Estimated by a model fitted to DFT

## h-boron nitride (space group No. 194), vacant N site paired with Cu on the B site
ML-hybrid DFT (HSE06) results
remark: shallow levels aren't counted
(-/0) CTL above the VBM: 2.02 eV

## 4H-SiC (space group P63mc), N on C's site next to Sr on C's site
ML-estimated hybrid DFT (HSE06) results
association energy for (N<sub>C</sub>-Sr<sub>C</sub>)<sup>••</sup> formed from N<sub>C</sub><sup>•</sup> + Sr<sub>C</sub><sup>•</sup> (positive = bound): 0.41 eV

## bixbyite indium oxide (space group No. 206), N interstitial paired with Si on the In site
ML-hybrid DFT (HSE06) results
association energy for neutral defects (positive = bound): 1.76 eV

## polar orthorhombic hafnium oxide (space group No. 29), Fe interstitial paired with B on the Hf site
ML-predicted hybrid DFT (HSE06) results
remark: shallow levels aren't counted
(5-/4-) CTL above the VBM: 5.88 eV

## orthorhombic yttrium fluoride (space group No. 62), migration of the B interstitial, triply positive
ML-hybrid DFT (HSE06) results
migration barrier: 1.07 eV

## 2H-tungsten diselenide (space group No. 194), F interstitial paired with Ga on the W site
ML-hybrid DFT (HSE06) results
remark: shallow levels aren't counted
(3-/2-) CTL above the VBM: 1.03 eV

## theta-alumina, Se on the O site paired with B on the Al site
ML-hybrid DFT (HSE06) results
association energy for (B<sub>Al</sub>-Se<sub>O</sub>)<sup>•••</sup> formed from B<sub>Al</sub><sup>•</sup> + Se<sub>O</sub><sup>••</sup> (positive = bound): 1.32 eV

## AlAs (space group F-43m), Ge migration by the interstitial mechanism, zinc-blende, charge +1
ML-hybrid DFT (HSE06) results
migration barrier: 1.07 eV

## ordered Hf<sub>0.5</sub>Zr<sub>0.5</sub>O<sub>2</sub> (space group No. 7), Na on the Hf site paired with La on the Hf site, ordered mixed crystal
surrogate hybrid DFT (HSE06) results
remark: shallow levels aren't counted
(-/0) CTL above the VBM: 1.01 eV

## wurtzite gallium nitride (space group No. 186), migration of the Mo interstitial, net charge +4
estimated DFT (r2SCAN) results
migration barrier: 1.68 eV

## silicon-I, N interstitial paired with Ga on a lattice site
ML-estimated hybrid DFT (HSE06) results
association energy for neutral defects (positive = bound): 1.43 eV

## α-quartz silica, Cu interstitial paired with Ge on the Si site
ML-predicted hybrid DFT (HSE06) results
remark: shallow levels aren't counted
(-/+) CTL above the VBM: 5.02 eV

## CuAu-I ordered In<sub>0.5</sub>Ga<sub>0.5</sub>As (space group No. 115), Hf on the Ga site paired with C on the Ga site, ordered mixed crystal
ML-hybrid DFT (HSE06) results
association energy for (C<sub>Ga</sub>-Hf<sub>Ga</sub>)<sup>×</sup> formed from C<sub>Ga</sub><sup>•</sup> + Hf<sub>Ga</sub><sup>•</sup> + 2 e⁻ (positive = bound): -0.03 eV

## 2H-molybdenum disulfide, O interstitial paired with a vacant S site
ML-estimated hybrid DFT (HSE06) results
remark: shallow levels aren't counted
(-/0) CTL above the VBM: 0.91 eV

## wurtzite aluminum nitride, N self-interstitial paired with Li on the Al site
estimated hybrid DFT (HSE06) results
association energy for (Li<sub>Al</sub>-N<sub>i</sub>)′ formed from Li<sub>Al</sub>′′ + N<sub>i</sub><sup>•</sup> (positive = bound): 2.4 eV

## IGZO (InGaZnO<sub>4</sub>) (space group No. 10), Hf on the In site paired with Be on the Zn site, ordered mixed crystal
estimated hybrid DFT (HSE06) results
remark: shallow levels aren't counted
(+/2+) CTL above the VBM: 0.05 eV

## β-gallium oxide, Mn interstitial paired with Al on the Ga site
ML-hybrid DFT (HSE06) results
remark: shallow levels aren't counted
(0/+) CTL above the VBM: 3.58 eV

## 2H-tungsten disulfide (space group No. 194), Zr on the W site paired with Sn on the W site
ML-predicted hybrid DFT (HSE06) results
association energy for (Sn<sub>W</sub>-Zr<sub>W</sub>)′ formed from Sn<sub>W</sub><sup>×</sup> + Zr<sub>W</sub>′ (positive = bound): 0.2 eV

## Y3Al5O12 (space group Ia-3d), C migration by the interstitial mechanism, garnet, charge 0
ML-hybrid DFT (HSE06) results
migration barrier: 1.46 eV

## zinc-blende GaSb (space group F-43m), Ca on Ga's site next to Cl on Sb's site
ML-predicted hybrid DFT (HSE06) results
association energy for (Ca<sub>Ga</sub>-Cl<sub>Sb</sub>)′ formed from Ca<sub>Ga</sub>′ + Cl<sub>Sb</sub><sup>×</sup> (positive = bound): 0.91 eV

## hafnon (hafnium silicate), Zn on the Si site paired with a Si-on-O antisite
ML-predicted hybrid DFT (HSE06) results
remark: shallow levels aren't counted
(4-/2-) CTL below the CBM: 2.19 eV

## diamond-cubic Ge (space group Fd-3m), interstitial Li next to interstitial Na
ML-estimated hybrid DFT (HSE06) results
remark: shallow levels aren't counted
(0/2+) CTL above the VBM: 0.62 eV

## zinc-blende gallium phosphide (space group No. 216), Sc on the Ga site paired with Mg on the Ga site
ML-estimated hybrid DFT (HSE06) results
association energy for (Mg<sub>Ga</sub>-Sc<sub>Ga</sub>)′ formed from Mg<sub>Ga</sub>′ + Sc<sub>Ga</sub><sup>×</sup> (positive = bound): 0.01 eV

## GeO2 (space group P42/mnm), Ga migration by the interstitial mechanism, rutile, charge +1
ML-estimated hybrid DFT (HSE06) results
migration barrier: 0.65 eV

## CaF2 (space group Fm-3m), In on Ca's site next to interstitial Mn
ML-estimated hybrid DFT (HSE06) results
association energy for neutral defects (positive = bound): 1.05 eV

## zinc-blende InP (space group F-43m), Se on P's site next to Zr on In's site
ML-hybrid DFT (HSE06) results
association energy for Fermi level at the valence band maximum (positive = bound): -0.43 eV

## cubic yttrium oxide, Si on the Y site paired with Cl on the O site
ML-hybrid DFT (HSE06) results
remark: shallow levels aren't counted
(2+/4+) CTL above the VBM: 0.31 eV

## zinc-blende boron arsenide (space group No. 216), vacancy-mediated Mo diffusion on the B sublattice, net charge 0
estimated hybrid DFT (HSE06) results
migration barrier: 4.03 eV

## zinc-blende ZnSe, Zr on the Zn site paired with C on the Zn site
ML-predicted hybrid DFT (HSE06) results
remark: shallow levels aren't counted
(-/0) CTL above the VBM: 2.31 eV

## β-silicon nitride, Ca on the Si site paired with Ag on the Si site
ML-hybrid DFT (HSE06) results
association energy for neutral defects (positive = bound): 1.33 eV

## MgO (space group Fm-3m), Te migration by the vacancy mechanism, rock-salt, on O's site, paired with a vacancy of O, charge +2
ML-estimated DFT (r2SCAN) results
migration barrier: 3.24 eV

## monoclinic zirconia (space group No. 14), vacancy-mediated As diffusion on the O sublattice, singly positive
estimated DFT (r2SCAN) results
migration barrier: 2.62 eV